Estimates for ideal, clean interfaces

Calculations on Pm-3m SmRh(110) on F-43m BN(100) with ML-predicted r2SCAN+rVV10 (remark: this method failed a lab check: work of separation) yield a work of separation of 2.9 J/m².
Calculations on CuS2(110) deposited on Ga2AsP(001) [zincblende (100)] with ML-predicted r2SCAN+rVV10 (remark: this method failed a lab check: work of separation) yield a work of separation of 1 J/m².
Calculations on Pm-3m MgPd(110) on P42/mnm GeO2(101) with ML-predicted r2SCAN+rVV10 (remark: this method failed a lab check: work of separation) yield a work of separation of 2.2 J/m².
Calculations on BaZrO3(100) deposited on Ag2O(100) with ML-predicted r2SCAN+rVV10 yield a work of separation of 1.8 J/m².
Calculations on YRh2(111) deposited on NbB2(0001) with ML-predicted r2SCAN+rVV10 yield a work of separation of 4.9 J/m².
With ML-predicted r2SCAN+rVV10, we obtain for NdCd(111) deposited on Si2N2O(100) (remark: this method failed a lab check: work of separation) a work of separation of 3 J/m².
Calculations on Ru5Si3(010) deposited on CoSn2(100) with ML-predicted r2SCAN+rVV10 yield a work of separation of 2.5 J/m².
Calculations on Pmmn CuTe(001) on P63mc PbI2(0001) [4H polytype] with ML-predicted r2SCAN+rVV10 (remark: this method failed a lab check: work of separation) yield a work of separation of 0.2 J/m².
Calculations on NbGa3(101) deposited on Ir4Si5(100) with ML-predicted r2SCAN+rVV10 yield a work of separation of 3 J/m².
With ML-predicted r2SCAN+rVV10, we obtain for Pt3Ge(101) deposited on HgCdO2(100) (remark: this method failed a lab check: work of separation) a work of separation of 1.3 J/m².
With ML-predicted r2SCAN+rVV10, we obtain for Ti3SiC2(0001) deposited on HfB2(10-11) a work of separation of 4.2 J/m².
Calculations on NdZn(100) deposited on Cu6Sn5(001) with ML-predicted r2SCAN+rVV10 yield a work of separation of 2.5 J/m².
With ML-predicted r2SCAN+rVV10, we obtain for MoP(0001) deposited on Ta(100) a work of separation of 5.1 J/m².
With ML-predicted r2SCAN+rVV10, we obtain for Ag2O(110) deposited on SiO2(110) (I-42d) a work of separation of 1.6 J/m².
With ML-predicted r2SCAN+rVV10, we obtain for YGa2(11-20) deposited on HfSi2(021) a work of separation of 2.3 J/m².
Calculations on Ta6S(100) deposited on Ga7Te10(01-12) with ML-predicted r2SCAN+rVV10 (remark: this method failed a lab check: work of separation) yield a work of separation of 2.1 J/m².
With ML-predicted r2SCAN+rVV10, we obtain for CuSbS2(100) deposited on SrO(100) a work of separation of 0.6 J/m².
With ML-predicted r2SCAN+rVV10, we obtain for a film of Re(0001) on Ta-terminated tungsten carbide-structured TaN(0001) (remark: this method has passed no lab check, and failed one on pairs that react) a work of separation of 6.2 J/m².
Calculations on PbSe(100) deposited on AlF3(01-12) with ML-predicted r2SCAN+rVV10 yield a work of separation of 0.2 J/m².
Calculations on V2GaC(0001) deposited on Cs2S(100) with ML-predicted r2SCAN+rVV10 (remark: this method failed a lab check: work of separation) yield a work of separation of 0.5 J/m².
Calculations on NbRh3(110) deposited on HoTl(100) with ML-predicted r2SCAN+rVV10 yield a work of separation of 4.6 J/m².
Calculations on a film of Hf(0001) on B-terminated ReB2(0001) with ML-predicted r2SCAN+rVV10 (remark: this method has passed no lab check, and failed one on pairs that react) yield a work of separation of 5.1 J/m².
Calculations on a film of Ag(111) on K-terminated KMgF3(001) with ML-predicted r2SCAN+rVV10 (remark: this method failed a lab check: a work of adhesion's change between two substrates) yield a work of separation of 0.3 J/m².
With ML-predicted r2SCAN+rVV10, we obtain for PbI2(0001) [4H polytype] deposited on NaLuS2(10-14) a work of separation of 0.3 J/m².